Surrogate-model predictions

* alpha-Al2O3 [R-3c, #167], pair made of a Nb substitutional on Al and a Fe interstitial: ML-predicted HSE association energy (energy released on pairing) for Nb_{Al}^{×} + Fe_{i}^{×} ⇌ (Nb_{Al}–Fe_{i})^{×} 1.01 eV
* monoclinic Ga2O3, pair made of a Ba substitutional on Ga and a Si substitutional on Ga: ML-predicted HSE association energy (energy released on pairing) for Ba_{Ga}^{•} + Si_{Ga}^{•} ⇌ (Ba_{Ga}–Si_{Ga})^{••} 0.17 eV